Estimates only: a machine-learned model predicted what each named method would give, and no value below is a calculation or measurement. Some random noise has been added.

For the Zr_i defect where amorphous Zr0.9Y0.1O1.95 meets Si(001) (remark: an idealized interface; a learned potential made the glass), the ML-estimated r2SCAN bulk-to-interface transfer energy (dopant energy at the best interface site minus that in the semiconductor) is -3.24 eV.
For the dopant segregation energy of the S interstitial at the interface of SiGe(110) with an overlayer of Al (remark: an idealized interface), ML-estimated r2SCAN yields about -1.5 eV.
System: the Ni interstitial at the interface of Si(110) with an overlayer of PdSi (remark: an idealized interface); functional: ML-estimated r2SCAN; minimum segregation energy (interface minus semiconductor interior, at the most favourable site): -1.5 eV.
The ML-estimated r2SCAN bulk-to-interface segregation energy for Cu at an interstitial site at the interface between amorphous Al0.6Ti0.4O1.7 and Si(001) (remark: an idealized interface; a learned potential made the glass) is about 0.1 eV.
Our ML-estimated r2SCAN estimate of the minimum segregation energy (interface minus semiconductor interior, at the most favourable site) for an interstitial Al atom placed at the Li-on-SiGe(110) interface (remark: an idealized interface) is -2.1 eV.
Note that the ML-estimated r2SCAN segregation energy (dopant energy at the best interface site minus that inside the semiconductor) for N occupying one Si site at the interface of Si(001) with an overlayer of Er5Si3 (remark: an idealized interface) is -2.6 eV.
Evaluating the bulk-to-interface segregation energy for Si occupying one Ge site located at the Ge(001)/Er5Si3 boundary (remark: an idealized interface) with ML-estimated r2SCAN gives about -0.1 eV.
For the interfacial dopant segregation energy of an extra O atom between lattice sites sitting between the Yb film and the Si(111) surface (remark: an idealized interface), ML-estimated r2SCAN yields -2.0 eV.
With exchange and correlation described by ML-estimated r2SCAN, the segregation energy per atom (most stable interface position minus a position inside the semiconductor) for the Mn_i defect in the interfacial region of Li/Si(001) (remark: an idealized interface) is -0.9 eV.
For one Sn atom in place of a host Si atom at the interface that Si(001) forms with Ca5Ge3 (remark: an idealized interface), we find the ML-estimated r2SCAN bulk-to-interface segregation energy to be -0.9 eV.
Applied to N on the Si sublattice at an interface site in the Ti5Sn3/Si(111) stack (remark: an idealized interface), ML-estimated r2SCAN gives the interface segregation energy as -3.19 eV.
For Cl at an interstitial site at the interface of SiGe(110) with an overlayer of Hf5Ge3 (remark: an idealized interface), ML-estimated r2SCAN gives the dopant segregation energy as -2.7 eV.
The table lists the ML-estimated r2SCAN segregation energy (minimum dopant energy over interface sites minus its energy within the semiconductor) for an interface between RhO2 and SiGe(001) containing one H atom in an interstitial position (remark: an idealized interface) as -1.72 eV.
The ML-estimated r2SCAN best-site segregation energy for the amorphous SiO1.22N0.52/Si(001) heterointerface hosting an extra N atom between lattice sites (remark: an idealized interface; a learned potential made the glass) is -0.3 eV.
Our ML-estimated r2SCAN estimate of the interfacial segregation energy (energy at the preferred interface site, taking the semiconductor interior as zero) for the Hf5Ga3/Si(001) heterointerface hosting an interstitial Ni atom (remark: an idealized interface) is -1.38 eV.
ML-estimated r2SCAN predicts the dopant segregation energy (positive if the dopant prefers the semiconductor interior to every interface site) for interstitial C at the boundary between Si(001) and a film of amorphous Y0.6B0.4O1.5 (remark: an idealized interface; a learned potential made the glass) to be -0.43 eV.
As for the Cu (fcc)/Si(111) interface with substitutional C (remark: an idealized interface), the dopant segregation energy (best interface site relative to the semiconductor interior, negative if the interface is preferred) with ML-estimated r2SCAN comes out at -0.8 eV.
The ML-estimated r2SCAN value of the segregation energy (energy change on moving the dopant from inside the semiconductor to its most stable interface site) for B on a host lattice site placed at the La-on-Si(111) interface (remark: an idealized interface) is about -0.99 eV.
